# Machine-learning estimates

Formula  Theory  Remark  E-modulus [GPa]
amorphous Ge42In11Se24Te23  ML-r2SCAN+rVV10  a learned potential made the glass  33.4
amorphous Cu67La33 oxide  ML-r2SCAN+rVV10  a learned potential made the glass  73
amorphous SiO₂-TiO₂-B₂O₃ (molar ratio 70.8:25:4.2)  ML-r2SCAN+rVV10  a learned potential made the glass  59
amorphous S₆₅Se₃₀Ag₅  ML-r2SCAN+rVV10  a learned potential made the glass  12.9
amorphous Ag10Te90  ML-r2SCAN+rVV10  a learned potential made the glass  24.2
amorphous Fe75Ga11Ti7B7  ML-r2SCAN  a learned potential made the glass; the modulus is about 15% above a fully relaxed glass's  134
amorphous Al47N21Si22P10  ML-r2SCAN  a learned potential made the glass; the modulus is about 15% above a fully relaxed glass's  120
amorphous Ni72Fe13B15  ML-r2SCAN  a learned potential made the glass; the modulus is about 15% above a fully relaxed glass's  131
amorphous Nb₂O₅-GeO₂-HfO₂-Al₂O₃ (molar ratio 45.2:35.6:16.3:3)  ML-r2SCAN+rVV10  a learned potential made the glass  69
amorphous Si75B10Al9Mg6 oxynitride with 61% N  ML-r2SCAN+rVV10  a learned potential made the glass  175
amorphous W₈₆Si₁₄  ML-r2SCAN  a learned potential made the glass; the modulus is about 15% above a fully relaxed glass's  232
amorphous WO₃-Al₂O₃-Ga₂O₃-GeO₂ (molar ratio 41.3:20:13.3:25.3)  ML-r2SCAN+rVV10  a learned potential made the glass  59
amorphous Al₀.₅₅La₀.₂₇Hf₀.₁₈O₀.₄₅N₀.₇₆  ML-r2SCAN+rVV10  a learned potential made the glass  132
amorphous TeO₂-TiO₂-Ta₂O₅ (molar ratio 57:31.3:11.7)  ML-r2SCAN+rVV10  a learned potential made the glass  66
amorphous Co59Fe24B11Ti6  ML-r2SCAN  a learned potential made the glass; the modulus is about 15% above a fully relaxed glass's  162
amorphous Se₅₈As₂₉Sb₁₃  ML-r2SCAN+rVV10  a learned potential made the glass  16.3